None of the values below was calculated or measured; each is a machine-learned estimate of what the named method would yield. Some random noise has been added.

The ML-HSE06 value of the total vacancy-dopant binding energy for the vacancy-centred Bi2SV cluster in silicon (remark: all defects neutral) is 6.5 eV.
Entry for the Mn-on-Si substitution and the Si vacancy in adjacent positions in the SiGe, ordered as zinc blende (the real alloy is random) lattice (remark: all defects neutral): ML-HSE06 pairwise binding energy = about 1.3 eV.
The ML-HSE06 result for the binding energy (neutral pair relative to its separate neutral parts, positive if bound) of the nearest-neighbour configuration of Ga on the Ti sublattice and the Ni_Ti substitutional defect in TiO2 (I41/amd) is 0.7 eV.
When Co at an interstitial site held at the In2V cluster in germanium is treated with ML-HSE06, the sequential binding energy (energy with which the preformed neutral cluster holds one further neutral interstitial) is 1.95 eV.
Entry for As at a site normally held by Si at the interface that Si(111) forms with IrGe (remark: an idealized interface): ML-r2SCAN interfacial segregation energy (energy at the preferred interface site, taking the semiconductor interior as zero) = -0.1 eV.
The ML-r2SCAN prediction for the work of adhesion (energy per area to part the interface into relaxed surfaces, leaving the impurity where the energy is lower) of an interface holding H at a coverage of 3/4 ML between Al(001) and Ti-ended TiB2(0001) (aluminium diboride structure) (remark: not checked against measurements) is 1.9 J/m².
System: N occupying one Si site paired with a single Co interstitial at nearest-neighbour distance in SiGe, ordered as zinc blende (the real alloy is random); functional: ML-HSE06; binding energy (drop in energy from two distant neutral defects to one neutral pair): 1.4 eV.
Here the neutral binding energy (referenced to the two isolated neutral defects, positive if pairing is favoured) for a defect pair in Si with the Ag interstitial next to Pt substituting for Si is given by ML-HSE06 as 1.4 eV.
Checked the ML-r2SCAN+rVV10 work of adhesion (energy per area to part the interface into relaxed surfaces, leaving the impurity where the energy is lower) for a layer of Zn(0001) on a substrate of Al-ended Ti2AlC(0001) (211 MAX structure) with C at a dose of 5.3e14 cm^-2 sandwiched between them (remark: this method has passed no lab check, and failed one on pairs that react) and got about 1.2 J/m2.
The entry for the V_Zn defect immediately neighbouring one La atom in place of a host Zn atom in zinc-blende ZnS records the ML-HSE06 defect binding energy (pair and separate parts all uncharged, positive means bound) as 4.4 eV.
Our ML-HSE06 estimate of the pair binding energy for the first-neighbour pair formed by Pt at an interstitial site and a single C atom replacing P in zinc-blende GaP (remark: all defects neutral) is 1.5 eV.
Within the ML-HSE06 approximation, the interstitial-to-cluster binding energy for the Al_i defect added to the vacancy-dopant cluster C2V in Ge (remark: all defects neutral) takes the value 5.9 eV.
For the pair binding strength (energy by which the neutral pair lies below its separate neutral constituents) of a pair of adjacent defects in cuprite Cu2O comprising one Br atom in place of a host O atom and one Mg atom in place of a host Cu atom, ML-HSE06 yields about 1.4 eV.
ML-r2SCAN bulk-to-interface segregation energy for a single Mo interstitial placed at the Gd3Si5 (AlB2 type with ordered vacancies)-on-Ge(001) interface (remark: an idealized interface): about -3.17 eV.
Next is the Cu(001)-on-Si2N2O(010) (sinoite structure) interface carrying 5.8e14 S atoms per square centimetre (remark: this method failed its lab check), where ML-r2SCAN+rVV10 puts the work of separation (relaxed, with the impurity staying on whichever surface gives the lower energy) at 0.6 J/m2.
